Estimates, from a fitted model

Columns: ML-estimated lattice thermal conductivity κ_L [W/m·K]; ML-estimated coefficient of thermal conductivity [W m⁻¹ K⁻¹]; ML-estimated Debye temperature θ_D [kelvin]; ML-estimated bulk modulus B [gigapascals]
Eu1 Na2 Te2 is 1.52, 1.91, 188, 25.4
Bi2 Mg2 Y1 is 4.10, 3.63, 228, 43.2
Ce₀.₇₅₆₅Nd₀.₁₃₃₅Cr₄Sb₁₂.₀₂ (Im-3, no. 204) is 1.41, 1.64, 255, 74
Gd₀.₅₉MgPtY₀.₄₁ is 2.87, 14.6, 215, 85
Cr1 Mn1 Te3 is 1.69, 1.44, 194, 37.5
Ce0.91Fe3.68Co0.32Sb11.97 is 1.48, 1.69, 295, 89
F7 Sb2 Te1 V3 is 2.77, 1.77, 252, 44.6
Ce₀.₈₁₉Nd₀.₀₉₁Fe₄Sb₁₁.₉₇ (Im-3, no. 204) is 1.40, 1.87, 301, 89